Estimates for ideal, clean interfaces

Task: estimate the ML-estimated r2SCAN+rVV10 result for P-3m1 Ba5Nb4O15(0001) on R-3m Ba3Nb2O8(0001).
Answer: work of separation 1.5 J/m^2

Task: estimate the ML-estimated r2SCAN+rVV10 result for C2/m CoGe(100) on C2/m Hf2Te(100).
Answer: work of separation 2.5 J/m^2

Q: What does ML-estimated r2SCAN+rVV10 give for Fd-3m YIr2(111) on P63/mmc Sm(0001)?
A: The work of separation is 3.2 J/m^2.

Task: estimate the ML-estimated r2SCAN+rVV10 result for the C2/c Pd5B2(100)/P6_3mc AlN(11-20) interface (remark: this method failed a lab check: work of separation).
Answer: work of separation 2.3 J/m^2

Task: estimate the ML-estimated r2SCAN+rVV10 result for the P6_3/mmc AuSn(0001)/P6_3mc ZnS(0001)A [4H polytype] interface (remark: this method failed a lab check: work of separation).
Answer: work of separation 1.3 J/m^2

Q: What does ML-estimated r2SCAN+rVV10 give for the P6_3/mmc Ti(10-11)/P6_3/mmc Ti3Al(20-21) interface?
A: The work of separation is 4.7 J/m^2.

Q: What does ML-estimated r2SCAN+rVV10 give for the P6/mmm ScB2(11-20)/P6_3/mmc Tb(10-11) interface?
A: The work of separation is 3.1 J/m^2.

Q: What does ML-estimated r2SCAN+rVV10 give for the Cmcm V2B3(010)/I4/mmm Sr4P2O(101) interface (remark: this method failed a lab check: work of separation)?
A: The work of separation is 1.4 J/m^2.

Q: What does ML-estimated r2SCAN+rVV10 give for Os(0001) on a KCl(110) (rock salt type) substrate (remark: this method failed a lab check: a work of adhesion's change between two substrates)?
A: The work of separation is 0.6 J/m^2.

Task: estimate the ML-estimated r2SCAN+rVV10 result for the F-43m TiPtSn(110)/F-43m AlP(110) interface.
Answer: work of separation 1.8 J/m^2

Q: What does ML-estimated r2SCAN+rVV10 give for the Fm-3m PbF2(110)/Pnma LaInO3(001) interface?
A: The work of separation is 1.1 J/m^2.

Task: estimate the ML-estimated r2SCAN+rVV10 result for the C2/c YNbO4(010)/P6_3mc InN(10-10) interface.
Answer: work of separation 0.8 J/m^2